# Approximate values from a learned model for known or invented materials

compound & space group & method & ionisation energy [eV] \\
\hline
ordered Mg$_{0.5}$Hg$_{0.5}$Se (311) & C2/m & ML-r2SCAN+rVV10 & 5.91 \\
Bi2 Ge1 Te4 (0001) & R$\bar{3}$m & ML-r2SCAN+rVV10 & 5.32 \\
Cl5 Mg1 Sc1 (111) & P2$_1$/c & ML-r2SCAN & 8.02 \\
In1 Na5 O4 (100) & Pmmn & ML-r2SCAN & 3.70 \\
Se7 Ti2 Y2 (010) & P$\bar{1}$ & ML-r2SCAN & 5.98 \\
Al1 Lu2 P3 (10$\bar{1}$0) & P3m1 & ML-r2SCAN & 4.66 \\
I1 La4 O4 Sb1 (001) & C2/m & ML-r2SCAN+D4 & 2.95 \\
Cr1 O8 P2 Ti1 (245) & P1 & ML-r2SCAN & 5.12 \\
Ag3 In1 Mg6 S12 Tl2 (110) & Cc & ML-r2SCAN & 5.94 \\
Ba2 Ca3 H12 K2 (02$\bar{2}$7) & R$\bar{3}$ & ML-r2SCAN & 4.37 \\
Mg2 O9 Pa2 Ru1 (100) & C2/c & ML-r2SCAN & 4.73 \\
Ba1 Cs2 O4 Si1 (100) & P2$_1$3 & ML-r2SCAN & 3.37 \\